Neither calculated nor measured, every value below is a machine-learned model's estimate of what the named method would find. Some random noise has been added.

The short answer is that the ML-predicted HSE06 total complex binding energy (summed formation energies of the neutral constituents minus that of the neutral cluster) for a complex of one vacancy and three C and one N on adjoining lattice sites in silicon is 4.46 eV.
Modelling PtCoO2(11-20) (delafossite structure) coated with Pt(001), with an amount of C equivalent to 0.45 ML at the boundary (remark: not checked against measurements) with ML-predicted r2SCAN, one finds that the separation energy per unit area (after relaxation, impurity kept on the side that minimizes the energy) is about 1.5 J/m².
Within the ML-predicted HSE06 approximation, the neutral binding energy (referenced to the two isolated neutral defects, positive if pairing is favoured) for the 1NN complex of Pt on a host lattice site with Al on the Ge sublattice in Ge (Fd-3m) takes the value 0.6 eV.
The short answer is that the ML-predicted HSE06 neutral-pair binding energy for Be occupying one Si site and one Ca atom in place of a host Si atom in adjacent positions in the SiGe, ordered as zinc blende (the real alloy is random) lattice is about 0.7 eV.
In the case of the V_Mo defect next to a single Pd adatom in monolayer MoTe2, the binding energy (energy released when two neutral defects form a neutral pair) from ML-predicted HSE06 is about 3.6 eV.
Going by ML-predicted HSE06, the pairing energy (isolated neutral defects minus neutral pair, positive if bound) for Pd on a host lattice site as a nearest neighbour of S substituting for Ge in Ge (Fd-3m) should be about 2.1 eV.
For a system consisting of the first-neighbour pair formed by an interstitial Mn atom and a single Br atom replacing C in SiC (F-43m), the ML-predicted HSE06 pair dissociation energy (energy needed to split the neutral pair into isolated neutral defects) is 0.82 eV.
What does ML-predicted r2SCAN give for the separation energy per unit area (after relaxation, impurity kept on the side that minimizes the energy) of Nb(110) deposited over S impurities at 2.2e14 cm⁻² on SnO2(100) (rutile structure) (remark: not checked against measurements)? about 2.9 J/m2.
We report the ML-predicted r2SCAN+rVV10 relaxed adhesion energy (work per area to split the interface, minimized over which surface keeps the impurity) for Ni(111)/baddeleyite-type ZrO2(111) with H impurities at 9.1e14 cm⁻² between film and substrate (remark: this method failed a lab check: a work of adhesion's change between two substrates) as 0.55 J/m2.
For a pair of adjacent defects in SiGe (F-43m) comprising the Pd_i defect and Pt substituting for Si, ML-predicted HSE06 gives the association energy (energy released on pairing, with all species neutral) as 1.5 eV.
Result for the vacancy-dopant cluster MgBi2V in silicon, ML-predicted HSE06 level, total binding energy (fully separated minus clustered, neutral charge states throughout): 5.8 eV.
In the ML-predicted r2SCAN+rVV10 description of NiAl(110) on N-ended TaN(10-12) (tungsten carbide structure) with 8.0 O atoms per square nanometre between them (remark: this method has passed no lab check, and failed one on pairs that react), the interfacial work of separation (both surfaces relaxed, impurity retained by the one that binds it more strongly) is about 1.51 J/m².
For a system consisting of the 1NN complex of an interstitial Cl atom with Li at an interstitial site in BN (F-43m), the ML-predicted HSE06 pair binding energy (neutral charge states, negative if unbound) is 3.4 eV.
In the ML-predicted HSE06 description of the As-on-S substitution and the Pt_Mo substitutional defect side by side in monolayer MoS2, the binding energy (cost of moving the two defects far apart, all species neutral) is 0.7 eV.
System: a substitutional Mg atom at the interface that SiGe(110) forms with HfSn (remark: an idealized interface); functional: ML-predicted r2SCAN; interface segregation energy: about -2.25 eV.
The defect binding energy (pair and separate parts all uncharged, positive means bound) obtained with ML-predicted HSE06 for zinc-blende ZnS containing the Re-on-Zn substitution and Zr substituting for Zn as nearest neighbours is 1.7 eV.
